{"formula": "Ge13Sb33Se54 glass", "xc": "ML-r2SCAN+rVV10", "remark": "a learned potential made the glass", "formation energy [eV/atom]": -0.14}
{"formula": "NbCoPt2", "sg": "Pbam", "xc": "ML-r²SCAN", "formation energy [eV per atom]": -0.52}
{"formula": "ThC", "sg": "Fm-3m", "case": "(100) surface", "xc": "ML-GGA-PBEsol", "work function [eV]": 2.91}
{"formula": "Cs2PtC2(10-10)/Ge(100) heterojunction", "xc": "ML-r2SCAN+rVV10 with HSE06 band edges", "valence offset (film less substrate) [eV]": -0.22}
{"formula": "ScSbO4", "sg": "I41/a", "xc": "ML-r²SCAN", "electronic permittivity": 4.54}
{"formula": "Li2B24C", "sg": "P-4n2", "xc": "ML-r²SCAN", "mean linear thermal expansion at 300 K [ppm/K]": 4.6}
{"formula": "Be13Al2Si13P28", "sg": "P1", "case": "(312) surface, from the bulk band edges", "xc": "ML-r2SCAN+rVV10", "ionization potential [eV]": 5.69}
{"formula": "SrCl2(111) on Sn(100)", "xc": "ML-r2SCAN+rVV10", "remark": "this method failed a lab check", "work of separation [J/m²]": 0.32}